Estimated by a model fitted to DFT

{"compound": "lead telluride (110) [Fm-3m] on OsAl₂ (001) [I4/mmm]", "method": "estimated r2SCAN+rVV10", "work of separation [J/m^2]": 1.26}
{"compound": "VTc (100) [Pm-3m] on rubidium hexachlorostannate (111) [Fm-3m]", "method": "estimated r2SCAN+rVV10", "remark": "this method failed a lab check: work of separation", "work of separation [J/m^2]": 2.02}
{"compound": "Fd-3m ZnAl2S4(100) on P-4m2 InGaAs2(100) [zincblende (110)]", "method": "estimated r2SCAN+rVV10", "work of separation [J/m^2]": 0.76}
{"compound": "aluminum (111) [Fm-3m] on rhodium (110) [Fm-3m]", "method": "estimated r2SCAN+rVV10", "work of separation [J/m^2]": 5.37}
{"compound": "P21/c MoO2(10-1) on P63/mmc Pt2B(0001)", "method": "estimated r2SCAN+rVV10", "work of separation [J/m^2]": 1.65}
{"compound": "radium fluoride (111) [Fm-3m] on boron nitride (0001) [P6₃/mmc]", "method": "estimated r2SCAN+rVV10", "work of separation [J/m^2]": 0.65}
{"compound": "R-3c NaNO3(10-14) on R-3c InF3(10-14)", "method": "estimated r2SCAN+rVV10", "work of separation [J/m^2]": 1.03}
{"compound": "TiAlN₂ (001) [P4/mmm] [rock salt (100)] on ruthenium diboride (110) [Pmmn]", "method": "estimated r2SCAN+rVV10", "work of separation [J/m^2]": 2.81}
{"compound": "copper(I) iodide (110) [F-43m] on potassium bismuthide (0001) [P6₃/mmc]", "method": "estimated r2SCAN+rVV10", "work of separation [J/m^2]": 0.39}
{"compound": "P63/mmc Os(0001) on P63/mmc Ti2GaC(10-10)", "method": "estimated r2SCAN+rVV10", "work of separation [J/m^2]": 2.71}
{"compound": "lutetium titanate (100) [Fd-3m] on hafnium germanate (001) [I4₁/a]", "method": "estimated r2SCAN+rVV10", "work of separation [J/m^2]": 1.55}
{"compound": "lanthanum (0001) [P6₃/mmc] on cobalt distannide (100) [I4/mcm]", "method": "estimated r2SCAN+rVV10", "work of separation [J/m^2]": 2.84}